Surrogate-model predictions for materials that may not exist

TbErMg₂Co₂N₂ in P4mm, no. 99; ML-r2SCAN, quasi-harmonic to first order; direction-averaged linear expansion coefficient α_L(300 K) computed with the r2SCAN functional 9.6 ×10⁻⁶ K⁻¹
PtTe₂ monolayer on an As(0001) electrode; ML-r2SCAN+rVV10 with HSE06 band edges (remark: this method failed a lab check); Schottky barrier to the conduction band 0.44 eV
Sr₂CaSbAs in Cmc2₁, no. 36; ML-r2SCAN+rVV10 (remark: without LO-TO splitting); top zone-centre optical mode 233 cm⁻¹
Pb₂Se₃S₈ in C2/c, no. 15; ML-r2SCAN+U; effective mass of a hole (m*_h) 1.74 mₑ
Ta3IrGe2N in Fd-3m, (110) surface; ML-DFT (r2SCAN); specific surface energy 1.72 J m-2
Zr₄BC₃ (211) surface in Pm-3m, no. 221; an ML model of the study of adsorption in HSE06+D4 (starting from r2SCAN's structures); ΔE_ads(OH) at the HSE06-D4 level -2.32 eV
a-Sr₀.₆Zr₀.₄O₀.₈₅N₀.₃₇/InGaAs₂ stack; ML-r2SCAN with hybrid band edges (remark: a learned potential made the glass; this method failed a lab check); CBO (Sr₀.₆Zr₀.₄O₀.₈₅N₀.₃₇ relative to InGaAs₂) 1.94 eV
Tl₅Cu₄Tm₁₀S₂₀ in P-1, no. 2; ML-r2SCAN+rVV10; heat of formation -1.68 eV per atom
a-HfSiNO (atomic ratio Hf:Si:N:O = 10:57:27:6, density 2.405 g/cm³); ML-DFT (r2SCAN) (remark: a learned potential made the glass); total dielectric constant (electronic + ionic) 14.1
AlGa₄Cu₈Rh₃ (100) surface in Im-3, no. 204; ML-DFT (r2SCAN); specific surface energy 1.56 J m-2
a-Si–Ba–Sc–O (24.1 at.% Si, 9.3 at.% Ba, 3.7 at.% Sc and 63 at.% O); ML-r2SCAN+rVV10 (remark: a learned potential made the glass); mass density (ρ) 3.42 g cm⁻³
a-Si–La–O–N (21.1 at.% Si, 17.3 at.% La, 48.7 at.% O and 12.9 at.% N); ML-DFT (r2SCAN) (remark: a learned potential made the glass); predicted electronic band gap taking tail states into account 3.47 eV